Q: What does an ML model of a learned potential give for amorphous Ge16Si7Te69Se8?
A: The density is 5.03 g/cm³.

Q: What does an ML model of a learned potential give for amorphous Te-As-Ni (17 at.% As and 8 at.% Ni, balance Te)?
A: The density is 5.56 g/cm³.

Q: What does an ML model of a learned potential give for amorphous Mg51Al49 oxynitride with 36% N?
A: The density is 2.91 g/cm³.

Task: estimate the ML model of a learned potential result for amorphous Te-Ge-S (37 at.% Ge and 10 at.% S, balance Te).
Answer: density 5.02 g/cm³

Task: estimate the ML model of a learned potential result for amorphous Si14Se76Te10.
Answer: density 3.90 g/cm³

Task: estimate the ML model of a learned potential result for amorphous Si15.1La14.7Al11O40.3N19.
Answer: density 4.40 g/cm³

Task: estimate the ML model of a learned potential result for amorphous Ga25Y15.9Al2.2O41.6N15.4.
Answer: density 4.67 g/cm³

Q: What does an ML model of a learned potential give for amorphous strontium gallium aluminum titanium oxide (Sr0.39Ga0.33Al0.16Ti0.12O1.365)?
A: The density is 4.08 g/cm³.

Task: estimate the ML model of a learned potential result for amorphous Si18.5Y14.2Ti3.6O59.8N3.8.
Answer: density 3.64 g/cm³

Task: estimate the ML model of a learned potential result for amorphous Si-Mg-O (cation ratio Si:Mg = 76:24).
Answer: density 2.33 g/cm³

Q: What does an ML model of a learned potential give for amorphous As35Sb20Ge5S40?
A: The density is 3.99 g/cm³.

Q: What does an ML model of a learned potential give for amorphous S-Ga-Ge (15 at.% Ga and 5 at.% Ge, balance S)?
A: The density is 2.44 g/cm³.

Task: estimate the ML model of a learned potential result for amorphous Al48Si36Y16 oxide.
Answer: density 3.03 g/cm³

Q: What does an ML model of a learned potential give for amorphous Ga20Ge9Te51S20?
A: The density is 4.86 g/cm³.

Q: What does an ML model of a learned potential give for amorphous As44S56?
A: The density is 3.06 g/cm³.

Task: estimate the ML model of a learned potential result for amorphous Ge20Ga14S40Te26.
Answer: density 4.06 g/cm³

Q: What does an ML model of a learned potential give for amorphous Se-Ge-Ga-Si (34 at.% Ge, 25 at.% Ga and 5 at.% Si, balance Se)?
A: The density is 4.66 g/cm³.

Task: estimate the ML model of a learned potential result for amorphous Al36La29As23Y12 oxide.
Answer: density 4.58 g/cm³

Task: estimate the ML model of a learned potential result for amorphous silicon lanthanum titanium oxide (Si0.46La0.39Ti0.15O1.805).
Answer: density 4.27 g/cm³

Q: What does an ML model of a learned potential give for amorphous Si27.5Ta6.2Sc2.9O39.9N23.4?
A: The density is 3.74 g/cm³.

Q: What does an ML model of a learned potential give for amorphous S-Si (8 at.% Si, balance S)?
A: The density is 1.90 g/cm³.

Task: estimate the ML model of a learned potential result for amorphous Si34.4Al3.4O38.5N23.6.
Answer: density 2.64 g/cm³

Q: What does an ML model of a learned potential give for amorphous Si83Y17 oxide?
A: The density is 2.64 g/cm³.

Task: estimate the ML model of a learned potential result for amorphous Si68Y21Al11 oxynitride with 22% N.
Answer: density 3.16 g/cm³